# Values estimated by a neural network

[ML-HSE06] CrAsSe (Pca21), Cr on As's site (remark: further charges may be stable): ε(0/−) − Ev = 0.84 eV
[ML-r2SCAN+rVV10 with HSE06 band edges] hexagonal La(0001) on trigonal Hf2N2S(0001), lattice match 2 (remark: this method failed a lab check): Schottky barrier height for electrons = -0.17 eV
[ML-HSE06 + spin-orbit coupling] InGaAs (In fraction 0.625)/ZnSe grown on In0.125Ga0.875As(001) (remark: this method failed a lab check): band offset VBM(In0.625Ga0.375As) − VBM(ZnSe) = 1.05 eV
[an ML model of a learned potential] non-crystalline Si0.7Y0.3O1.511N0.226: ρ = 3.28 g/cc
[ML-r2SCAN+U+rVV10] monoclinic CuI2·4H2O (P2_1/c): heat of formation = -0.88 eV atom⁻¹
[ML-r2SCAN] tetragonal Ti5Mn4Fe (P4/mmm), (100) surface plane: surface energy = 1.98 J m⁻²
[ML-r2SCAN+rVV10] rhombohedral Li8Te3WO16 (R-3): predicted band gap = 3.46 eV
[ML-r2SCAN+rVV10 with HSE06 band edges] trigonal GeO2(10-10)/rhombohedral Al2O3(0001) interface: band offset VBM(GeO2) − VBM(Al2O3) = -0.52 eV